These calculated values have been blurred a little, so none is exact

monoclinic HfO$_2$ (No. 14), nearest-neighbor Si$_\text{Hf}$–Nb$_\text{Hf}$ pair / approximate hybrid DFT (HSE06) (remark: some electrons of Si_Hf(-2) may be the host's own) / E$_{bind}$ ((Nb$_\text{Hf}$-Si$_\text{Hf}$)$^{3-}$ formed from Nb$_\text{Hf}^{-}$ + Si$_\text{Hf}^{2-}$, positive means attraction): -0.47 eV
wurtzite GaN (P63mc), Mg on Ga's site next to interstitial Li / approximate hybrid DFT (HSE06) / E$_{bind}$ (neutral defects, positive means attraction): 3.33 eV
beta-Ga2O3 (C2/m), S on O's site next to Si on Ga's site / approximate hybrid DFT (HSE06) / E$_{bind}$ (Fermi energy at mid-gap, positive means attraction): -0.62 eV
theta-Al$_2$O$_3$, nearest-neighbor V$_\text{O}$–Mg$_\text{Al}$ pair / approximate hybrid DFT (HSE06) / E$_{bind}$ (Fermi energy at the valence band edge, positive means attraction): 0.79 eV